Values estimated by a neural network for possibly hypothetical materials (not simulated directly):

Within ML-r2SCAN meta-GGA, a neutral magnesium monovacancy (V_{Mg}) in ordered MgSnAs1.5P0.5 (C2, No. 5) (Mg-rich limit) is found to have a formation energy E_f of 3.9 eV.
Ru(0001)/monolayer WS2 was studied in ML-r2SCAN+rVV10 with HSE06 band edges (remark: this method failed a lab check), where its Schottky barrier Φ_n equals 0.8 eV.